Machine-learning estimates, not calculations

[ML-estimated HSE06] 4H-SiC, one Se atom in place of a host Si atom and Si on the C sublattice side by side: binding energy (positive if they attract) (Se_Si(+1) + Si_C(0) → Se_Si–Si_C(+1)) = 1.13 eV
[ML-HSE06] bixbyite In2O3, beryllium replacing an indium atom paired with substitutional selenium on the oxygen sublattice: charge-conserving binding energy for Be_In(+1) + Se_O(+4) → Be_In–Se_O(+5) = 3.88 eV
[ML-predicted HSE06] diamond cubic Si, W on the Si site next to a Ni_i interstitial: reaction energy gain for W_Si(+1) + Ni_i(0) → W_Si–Ni_i(+1) = 0.11 eV
[surrogate HSE06] bulk 2H-MoS2, single Sr atom replacing Mo and a single P atom replacing S on neighbouring sites: reaction energy gain for P_S(-1) + Sr_Mo(-1) → P_S–Sr_Mo(-2) = -0.07 eV
[ML-estimated HSE06] α-Al2O3, Y at a site normally held by Al in the first coordination shell of substitutional Zr on the Al site: binding energy associated with Y_Al(+1) + Zr_Al(+1) → Y_Al–Zr_Al(+2) = -0.09 eV